Formula, Symmetry, Case, Method, Remark, Result
LaLuTeO6, P212121, at 300 K, ML-r²SCAN, -, phonon thermal conductivity of the isotopically pure crystal 3.4 W m-1 K-1
AlAs2Ti6, C2, -, ML-r²SCAN, -, K0 134 GPa
β-AlGaO3/β-Al1.5In0.5O3 on β-Ga2O3(−201), -, -, an ML model of a dielectric-dependent hybrid + SOC, this method failed a lab check, Ev(first layer) - Ev(second layer) -0.14 eV
P63/m Si3N4(10-10) on R-3m RbLaO2(10-14), -, -, ML-r2SCAN+rVV10 with HSE06 band edges, -, Ev(film) - Ev(substrate) 0.73 eV
scheelite CaO4W, -, "Li at the Ca position, under the most favorable growth conditions for the defect", ML-r2SCAN with HSE06 band edges, further charges may be stable, defect formation energy at mid-gap 0.56 eV
CdPRb, P4/nmm, -, ML-r²SCAN, -, K0 27.8 GPa
Zr, P6/mmm, dilute-limit Hf incorporation, ML-r²SCAN, -, dissolution energy from the elemental solute 0.09 eV
Ba3Bi2Te, P-3m1, -, ML-r2SCAN+rVV10, -, ωp 1.72 eV
Mg2NiWO6, P21/c, -, ML-r2SCAN+U+rVV10, -, hole effective mass 4.0 mₑ
LaIr5 contact to AlN(000-1), -, -, ML-r2SCAN with HSE06 band edges, this method failed a lab check, Schottky barrier height for electrons 2.94 eV
Au2CuMg3Sc3, R3m, -, ML-r²SCAN, -, shear modulus μ 29.2 GPa
As2Mg2O7, Imm2, -, ML-r²SCAN, -, shear modulus μ 54 GPa
glassy SiCaBTaOx (Si:Ca:B:Ta = 54:26:14:6), -, -, ML-r2SCAN with HSE06's shift, a learned potential made the glass; this method failed a lab check, predicted optical gap E_opt from Tauc extrapolation 5.98 eV
TiGe2 on β-Ga2O3(001), -, -, ML-r²SCAN, -, interface energy -0.57 J m⁻²
Fr2HSb, Cmcm, -, ML-r2SCAN+rVV10, -, hole effective mass 1.23 mₑ
Tl(0001) bonded to Y2Si2O7(110) (thortveitite type), -, -, ML-r2SCAN+rVV10, this method failed a lab check, ideal work of separation 0.48 J m⁻²
"glassy Al-Si-O-N (cation ratio Al:Si = 74:26, N/(N+O) = 0.5)", -, -, ML-r2SCAN+rVV10, a learned potential made the glass, modulus of elasticity in tension 195 GPa
interface between Ti0.9Hf0.1O1.22N0.52 and 4H-SiC, -, -, ML-r2SCAN with hybrid band edges, a learned potential made the glass; this method failed a lab check, conduction-band offset ΔEc (insulator relative to the semiconductor) -0.83 eV
CaI8In2, R3m, -, ML-r2SCAN+rVV10, -, predicted Eg 1.83 eV
ZrNb2NiHg, P3, (10-10) surface, ML-r²SCAN, -, WF 4.01 eV
glassy TiZrNbOx (Ti:Zr:Nb = 44:34:22), -, -, ML-r²SCAN, a learned potential made the glass, static dielectric constant 26.5
Ba4P4Sn, P42/nmc, -, ML-r2SCAN+rVV10, without LO-TO splitting, highest-frequency Γ mode without LO–TO splitting 318 cm-1
Ba5Ge2N6, P212121, "(111)-oriented surface, from the bulk band edges", ML-HSE, -, VBM depth below vacuum 2.42 eV
AlCa9Mo2Sn14Ta7, P1, -, ML-r²SCAN, without LO-TO splitting, highest-frequency Γ mode without LO–TO splitting 292 cm-1